CoIn2BiSe6 in No. 15 | ML-r2SCAN+rVV10 | V/N 26 Å3/atom
CuOCN in P63mc, interstitial N | ML-r2SCAN with HSE06 band edges (remark: further charges may be stable) | Ec − ε(0/1-) 2.1 eV